1L antimonene/Sn(101) | ML-r2SCAN+rVV10 | energy per unit area to separate the interface into unrelaxed slabs: 0.44 J m⁻²
TiGa<sub>3</sub>/GaSb(100) interface | ML-r2SCAN | interfacial energy: 1.09 J m⁻²
K1 Se8 Ti6 in P-3 | ML-r2SCAN | E<sub>form</sub>: -1.37 eV atom⁻¹
Bi<sub>10</sub>Mo<sub>3</sub>P<sub>3</sub>O<sub>5</sub> in Pnma, No. 62 | ML-r2SCAN+U | bulk modulus: 35.9 GPa
(La<sub>2</sub>O<sub>3</sub>)<sub>0.538</sub>(HfO<sub>2</sub>)<sub>0.231</sub>(ZrO<sub>2</sub>)<sub>0.231</sub> glass | ML-r2SCAN+rVV10 (remark: a learned potential made the glass) | density (d): 6.58 g/cc
(ZnO)<sub>0.6</sub>(GeO<sub>2</sub>)<sub>0.23</sub>(HfO<sub>2</sub>)<sub>0.14</sub>(SnO<sub>2</sub>)<sub>0.03</sub> glass | ML-r2SCAN+rVV10 (remark: a learned potential made the glass) | Young's modulus E: 96 GPa
BaPb<sub>2</sub>O<sub>3</sub> in Cmmm, No. 65 | ML-r2SCAN+U | shear modulus G: 15.4 GPa
Si0.03125Ge0.96875/Si0.28125Ge0.71875 on Si(001) | ML-HSE06 + SOC (remark: this method failed a lab check) | conduction band offset ΔE<sub>c</sub> (positive if lower in Si<sub>0.03125</sub>Ge<sub>0.96875</sub>): -0.12 eV